Estimates from a network trained on simulations for materials that may not exist (not calculations).

We ran ML-r2SCAN on Ni6RhAg (P4/mmm) and found that its sunlight absorbed by an opaque piece is 27.4 %.
When LaRhZn$_{2}$ (R3m, no. 160) is calculated with ML-r2SCAN, the sunlight absorbed by an opaque piece is 38.4 %.
When WBiAs (Pmn2$_{1}$, no. 31) is calculated with ML-r2SCAN, the sunlight absorbed by an opaque piece is 48.9 %.
When BaInGe$_{3}$ (I4mm, no. 107) is calculated with ML-r2SCAN, the sunlight absorbed by an opaque piece is 38.7 %.
When Sc$_{2}$TaS$_{5}$ (P$\bar{3}$, no. 147) is calculated with ML-r2SCAN+rVV10, the sunlight absorbed by an opaque piece is 71.6 %.
We ran ML-r2SCAN on Nb$_{8}$MoC$_{9}$ (P$\bar{3}$1m, no. 162) and found that its sunlight absorbed by an opaque piece is 39.3 %.
When ZnIn$_{2}$GeSn$_{2}$ (Ibam, no. 72) is calculated with ML-r2SCAN, the sunlight absorbed by an opaque piece is 21.6 %.
We ran ML-r2SCAN on Mg2Ni3Sn (P63/mmc) and found that its sunlight absorbed by an opaque piece is 38.1 %.